Neural-network predictions for possibly hypothetical materials (not first-principles results)

When the KTa0.75Sb0.25O3/KNbO3 heterojunction, strained to BiInO3 (001) is calculated with an ML model of a dielectric-dependent hybrid with spin–orbit coupling (remark: this method failed a lab check), the conduction band offset ΔEc (positive if lower in KTa0.75Sb0.25O3) is -0.78 eV. We ran an ML model of a dielectric-dependent hybrid with spin–orbit coupling on β-In0.5Ga1.5O3/β-In0.25Ga1.75O3 on β-Al0.25Ga1.75O3(010) (remark: this method failed a lab check) and found that its conduction band offset ΔEc (positive if lower in β-In0.5Ga1.5O3) is 0.28 eV.